Estimates from a network trained on simulations (not simulated directly):

ML-DFT-r2SCAN predicts that CdO5Se2 (P4_2/mmc) (for T = 300 K) has a median free path (heat carriers) of 12.3 nm.

ML-r2SCAN+rVV10 predicts that ordered Sn0.75Ge0.25Te (Pm) (for T = 300 K) has a median free path (heat carriers) of 10.2 nm.

ML-r2SCAN+rVV10 gives ordered Hg0.5Mg0.5Se0.5S0.5 (R3m) (for T = 300 K) a median free path (heat carriers) of 7.5 nm.

ML-DFT-r2SCAN predicts that Ni3O14P2SZn3 (P321) (for T = 300 K) has a median free path (heat carriers) of 20.4 nm.

ML-r2SCAN+rVV10 predicts that O9Sb4Sn3 (Pmn2_1) (for T = 300 K) has a median free path (heat carriers) of 20.6 nm.

ML-r2SCAN+rVV10 predicts that Ca3(BO3)2 (tricalcium borate) (I4_1) (for T = 300 K) has a median free path (heat carriers) of 3.8 nm.

ML-DFT-r2SCAN gives CdPdTeO6 (P312) (at 300 K) a median free path (heat carriers) of 46 nm.

ML-r2SCAN+U predicts that CoGeO2 (P1) (at 300 K) has a median free path (heat carriers) of 17.8 nm.

ML-r2SCAN+rVV10 gives CuFIO4 (Pnma) (for T = 300 K) a median free path (heat carriers) of 12.4 nm.

ML-DFT-r2SCAN predicts that AmNpO6Ra2 (C2/m) (for T = 300 K) has a median free path (heat carriers) of 5.8 nm.

ML-r2SCAN+rVV10 gives GaS3Sc (P2_1/m) (for T = 300 K) a median free path (heat carriers) of 51 nm.

ML-DFT-r2SCAN gives O8SnTi3 (Immm) (for T = 300 K) a median free path (heat carriers) of 11.0 nm.

ML-DFT-r2SCAN gives Ag2AuGaS4 (Pmn21) (at 300 K) a median free path (heat carriers) of 12.9 nm.

ML-DFT-r2SCAN gives LaWN3 (lanthanum tungsten nitride) (R3c) (for T = 300 K) a median free path (heat carriers) of 18.4 nm.

ML-DFT-r2SCAN predicts that Ba3CdIrO6 (P21) (at 300 K) has a median free path (heat carriers) of 27.7 nm.

ML-r2SCAN+rVV10 predicts that K2S5Th2 (Cmce) (for T = 300 K) has a median free path (heat carriers) of 33.8 nm.